# Properties predicted by machine learning for known or invented materials (not simulated directly)

When LaInO3 [Pnma] (300 K) is calculated with ML-r2SCAN meta-GGA, the lattice thermal conductivity κl in the absence of isotopic disorder is 3.8 W/(m·K).
We ran an ML model of a dielectric-dependent hybrid with spin–orbit coupling on the β-(Al0.75Ga0.25)2O3/β-AlGaO3 heterojunction, coherently strained to (001)-oriented β-Ga2O3 (remark: this method failed a lab check) and found that its VBO (β-Al1.5Ga0.5O3 relative to β-AlGaO3) is -0.17 eV.